# Output of a DFT surrogate (not first-principles results)

C₂₂H₂₆F₄O₂S₂ [#2]
functional: ML-r2SCAN with spin–orbit coupling
spin splitting of the valence band: 0.00 meV

SrMg₂As₂ (101̄1) grown on MgO (100)
functional: ML-r2SCAN+rVV10
shortest interatomic distance across the interface: 2.12 Å